Surrogate-model predictions

cubic Sc3InN(110) with a trigonal PtSe2(0001) overlayer / ML-r2SCAN+rVV10 / work of separation: 1.8 J/m²
cubic Mo3Ga(111) with a cubic LaNi2(100) overlayer / ML-r2SCAN+rVV10 / work of separation: 3.7 J/m²
tetragonal HgI2(001) with a monoclinic TiS3(10-1) overlayer / ML-r2SCAN+rVV10 / work of separation: 0.2 J/m²
rhombohedral RbTmS2(10-14) with a cubic PtIn2(111) overlayer / ML-r2SCAN+rVV10 (remark: this method failed a lab check: work of separation) / work of separation: 0.8 J/m²
trigonal Ti2O(0001) with a rhombohedral As(0001) overlayer / ML-r2SCAN+rVV10 / work of separation: 2.7 J/m²
I4/mmm Sr2TiO4(001) on Fm-3m MnSe(100) / ML-r2SCAN+rVV10 / work of separation: 1.2 J/m²
monoclinic Al2O3(100) with an orthorhombic Sr2Sn(001) overlayer / ML-r2SCAN+rVV10 / work of separation: 0.6 J/m²
orthorhombic Y3TaO7(110) with a cubic VTc(111) overlayer / ML-r2SCAN+rVV10 (remark: this method failed a lab check: work of separation) / work of separation: 2.1 J/m²